# Learned estimates of DFT results for real and hypothetical materials

[an ML model of a dielectric-dependent hybrid + spin-orbit coupling] K0.5Ag0.5TaO3/SrSnO3 on SrTiO3(001) (remark: this method failed a lab check): hole barrier from the first layer into the second = 0.9 eV
[ML-r2SCAN+rVV10] CsSb (P21/c), (10-2) surface: ionization potential = 2.2 eV
[ML-r2SCAN with hybrid band edges] amorphous Ge0.9Zr0.1O1.1 on GaN (remark: a learned potential made the glass; this method failed a lab check): electron barrier = 1.1 eV
[ML-r2SCAN+rVV10] tetragonal In₂ZnBa (I4/mmm): predicted band gap = 0.0 eV
[ML-r²SCAN] rhombohedral Co₉Fe₈Y₂ (R3̄m): predicted band gap = 0.0 eV
[ML-HSE06 + spin-orbit coupling] In0.5Al0.4375Ga0.0625As/AlAs0.5Sb0.5 on In0.625Al0.375As(001) (remark: this method failed a lab check): electron barrier from the first layer into the second = 0.5 eV
[ML-r²SCAN] trigonal Ni₆Ba₂Si (P3̄m1): predicted band gap = 0.0 eV
[ML-r²SCAN] amorphous Al78As19Ta3 oxide (remark: a learned potential made the glass): formation energy = -2.9 eV/atom